Learned estimates of DFT results for known or invented materials (not simulated directly)

ML-r2SCAN+rVV10 run on TiN(001)/Ta2Si(112) (CuAl2 type) (remark: this method failed a lab check) finished: work of separation = 2.49 J/m²
ML-r2SCAN+rVV10 run on Al3Sc(111)/B-terminated NbB2(0001) (aluminium diboride type) (remark: this method failed a lab check) finished: work of separation = 3.16 J/m²
ML-r2SCAN+rVV10 run on Cr(110) on ZrO2-ended BaZrO3(001) (cubic perovskite structure) (remark: this method failed a lab check) finished: work of separation = 1.60 J/m²
ML-r2SCAN+rVV10 run on CoAl(110)/TaN-terminated TaN(11−21) (ε-TaN structure) (remark: this method failed a lab check) finished: work of separation = 3.13 J/m²
ML-r2SCAN+rVV10 run on Ir(111)/TaN-terminated Ta2N(10−11) (ε-Fe2N type) (remark: this method failed a lab check) finished: work of separation = 3.78 J/m²
ML-r2SCAN+rVV10 run on Pd(111)/GaN(10−10) (wurtzite type) (remark: this method failed a lab check) finished: work of separation = 2.38 J/m²
ML-r2SCAN+rVV10 run on Bi(0001)/PdCoO2(01−11) (delafossite type) (remark: this method failed a lab check) finished: work of separation = 1.10 J/m²
ML-r2SCAN+rVV10 run on K(110)/BN(0001) (layered boron nitride structure) (remark: this method failed a lab check) finished: work of separation = 0.19 J/m²
ML-r2SCAN+rVV10 run on RuAl(110)/LiTaO3(10−10) (lithium niobate type) (remark: this method failed a lab check) finished: work of separation = 1.33 J/m²
ML-r2SCAN+rVV10 run on Bi(0001) on Hf-ended SrHfO3(010) (orthorhombic perovskite structure) (remark: this method failed a lab check) finished: work of separation = 0.45 J/m²
ML-r2SCAN+rVV10 run on Mg(0001)/Ta-terminated Ta2N(0001) (ε-Fe2N type) (remark: this method failed a lab check) finished: work of separation = 2.98 J/m²
ML-r2SCAN+rVV10 run on AgMg(110)/KCl(110) (rock salt type) (remark: this method failed a lab check) finished: work of separation = 0.37 J/m²
ML-r2SCAN+rVV10 run on W(110) on SrO-ended SrTiO3(001) (cubic perovskite structure) (remark: this method failed a lab check) finished: work of separation = 1.15 J/m²
ML-r2SCAN+rVV10 run on NiAl(110) on Y2Si2O7(110) (thortveitite structure) (remark: this method failed a lab check) finished: work of separation = 0.96 J/m²
ML-r2SCAN+rVV10 run on Bi(0001)/In2O3(0001) (corundum structure) (remark: this method failed a lab check) finished: work of separation = 0.66 J/m²
ML-r2SCAN+rVV10 run on RuAl(110)/Hf-terminated SrHfO3(010) (orthorhombic perovskite type) (remark: this method failed a lab check) finished: work of separation = 1.49 J/m²